Estimates, from a fitted model

ML-estimated fundamental band gap [eV]
Ba0.5Sr0.5Cd2P2, 1.4
CsPrHgS3, 3.0
H4C4SeO6, 3.6
ZnC2(ON)2, 5.0
K2PbCl6, 3.0
Ba4MoP4F2, 0.76
WS1.7Te0.3, 1.7
AgCuBO3, 1.9
HgBa2Cu0.9Rb0.1O4.07, 1.6
Sr2HfZn5N6, 2.0
R-3m Rb0.7Cs0.3Zn4As3, 0.9
PdSiS3, 2.0
Cr2O9W2, 2.3
Mn3Nb2O8, 2.7
K1.2Na0.8Mo2O7, 3.6
BiCuOS0.57Se0.43, 0.9